Estimates, from a fitted model

compound | ML-estimated linear coefficient of thermal expansion [10⁻⁶ K⁻¹]
BrN is 41.5
FeMn (Pm3̄m) is 12.0
HgTe₂O₅ is 17.1
RbNaW₂O₇ is 18.2
P₂Au₅ is 14.8
Tm₃NdO₆ is 8.8
Mn₀.₅₈₈Co₂.₁₉₇Cu₀.₂O₄ is 11.8
Ca₃CdIrO₆ is 11.5
Ti2SB is 8.7
Ge2Br2O (Cmc21) is 23.5
Rb₂V₄Se₁₁ is 22.9
MnCo₂S₄ is 11.5
Sr₃CdV₂O₉ is 10.5
Mn₂FeH₆ is 17.7
MnGe₂ is 18.3
C₀.₉₉Mo₀.₈Ta₀.₂ is 5.9
Pb₀.₉Cd₀.₁Te is 20.6
Ir₀.₄H₀.₆ is 11.2
ScBe₁₃ is 9.4
Dy₃Mn₂F₁₃ is 13.6
Pb₀.₉₁Cd₀.₀₉Te is 20.5
Sc₅MoC₆ is 8.6
NiFeScO₄ is 8.8
PtIn₄ is 16.0
NiSn₂P₃ is 11.1
EuZnCu4Ge3 is 16.9
Ni₀.₉₆Ti₀.₀₄ is 12.7
BaEuCoO₄ is 11.1
SbS is 20.2
Sc₂Ru₂Se₇ is 10.7
CoAu is 15.6
Cr₂Ga is 10.9